Surrogate-model predictions

formula	theory	remark	W_sep [J m⁻²]
Im-3m Nb(110) on I41/a BaWO4(001)	surrogate r²SCAN+rVV10	this method failed a lab check: work of separation	1.42
V₃B₄ (110) [Immm] on Ti₂O (01-11) [P-3m1]	surrogate r²SCAN+rVV10	-	3.68
CaP (10-10) [P-62m] on AlInP₂ (100) [P-4m2] [zincblende (110)]	surrogate r²SCAN+rVV10	-	1.2
ZrSi (001) [Cmcm] on PtSe₂ (0001) [P-3m1]	surrogate r²SCAN+rVV10	-	1.23
Ir (111) [Fm-3m] on LaSn₃ (111) [Pm-3m]	surrogate r²SCAN+rVV10	-	3.33
YRh₂ (110) [Fd-3m] on TaN (11-20) [P-62m]	surrogate r²SCAN+rVV10	-	2.97
Zr₂Ni (211) [I4/mcm] on KF (100) [Fm-3m]	surrogate r²SCAN+rVV10	this method failed a lab check: work of separation	0.63
Ir₂Si (010) [Pnma] on RuAl (110) [Pm-3m]	surrogate r²SCAN+rVV10	-	5.11
Au (001) on Si-terminated A15-structured Mo₃Si (110)	surrogate r²SCAN+rVV10	this method has passed no lab check, and failed one on pairs that react	2.62
Au (110) [Fm-3m] on MgAu (111) [Pm-3m]	surrogate r²SCAN+rVV10	-	2.77
Na₂S (110) [Fm-3m] on Na₂Te (111) [Fm-3m]	surrogate r²SCAN+rVV10	-	0.47
Au (111) on Ca-terminated orthorhombic perovskite-structured CaZrO₃ (010)	surrogate r²SCAN+rVV10	this method failed a lab check: a work of adhesion's change between two substrates	0.96
TiAl (101) on B-terminated aluminium diboride-structured VB₂ (0001)	surrogate r²SCAN+rVV10	this method has passed no lab check, and failed one on pairs that react	4.87
SrSn (001) [Cmcm] on Cu₃AsS₄ (010) [Pmn2₁]	surrogate r²SCAN+rVV10	this method failed a lab check: work of separation	1.46
Fm-3m Co2MnAl(110) on Pm-3m SrTl(110)	surrogate r²SCAN+rVV10	-	2.26
Ni₃Se₂ (10-11) [R32] on InGaO₃ (11-20) [P6₃/mmc]	surrogate r²SCAN+rVV10	this method failed a lab check: work of separation	0.94
Na₂PtO₂ (011) [Immm] on YFeO₃ (100) [Pnma]	surrogate r²SCAN+rVV10	-	1.32
NbPd₃ (101) [I4/mmm] on ZrO₂ (111) [Fm-3m]	surrogate r²SCAN+rVV10	this method failed a lab check: work of separation	1.97
Pt₃Te₄ (0001) [R-3m] on SrIn₂P₂ (0001) [P6₃/mmc]	surrogate r²SCAN+rVV10	this method failed a lab check: work of separation	1.41
Ni (110) [Fm-3m] on Si₂CN₄ (100) [Aea2]	surrogate r²SCAN+rVV10	this method failed a lab check: work of separation	1.97
R-3m BaGeF6(01-12) on P4/mbm RbAlF4(111)	surrogate r²SCAN+rVV10	-	0.6
Pm-3m NbO(100) on Im-3m Na(111)	surrogate r²SCAN+rVV10	-	1.29
CoPt (101) [P4/mmm] on NiSi₂ (111) [Fm-3m]	surrogate r²SCAN+rVV10	-	3.39
Ag₂ZnSnS₄ (001) [I-42m] on GaSb (100) [F-43m]	surrogate r²SCAN+rVV10	-	0.75
Ni (001) on β-NaFeO2-structured LiGaO₂ (100)	surrogate r²SCAN+rVV10	this method failed a lab check: a work of adhesion's change between two substrates	2.2
CuAu(101) on AlF3(10−10) (rhombohedral trifluoride structure)	surrogate r²SCAN+rVV10	this method failed a lab check: a work of adhesion's change between two substrates	0.3
P6/mmm TiB2(10-11) on I41/amd Mo2N(100)	surrogate r²SCAN+rVV10	-	3.65
TaB₂ (10-11) [P6/mmm] on Cd (10-10) [P6₃/mmc]	surrogate r²SCAN+rVV10	-	1.59
Pmmn RuB2(001) on R-3c GaF3(10-14)	surrogate r²SCAN+rVV10	this method failed a lab check: work of separation	1.15
Cs₂HgO₂ (001) [I4/mmm] on K₂SnCl₆ (100) [Fm-3m]	surrogate r²SCAN+rVV10	-	0.23
OsP₂ (101) [Pnnm] on SrS₂ (001) [I4/mcm]	surrogate r²SCAN+rVV10	-	2.08
Ag (111) on Si-terminated W5Si3-structured Mo₅Si₃ (110)	surrogate r²SCAN+rVV10	this method has passed no lab check, and failed one on pairs that react	2.04